Within ML-r²SCAN shifted to the HSE06 gap, Sr2YGa11Se20 (Cm) is found to have a birefringence Δn at long wavelengths of 0.05. Within ML-r²SCAN+rVV10, TaNbCu2H10Cl6O10 (I-42m) is found to have a hydrostatic bulk modulus of 29 GPa. Within ML-DFT (r2SCAN), Mg3Be2ZnAs3P (P21) is found to have a crystal binding energy relative to isolated atoms of 3.2 eV/atom. Within ML-r²SCAN+U, InV2O5 (P-1) is found to have a predicted band-gap deformation potential dE_g/d ln V of 1.3 eV.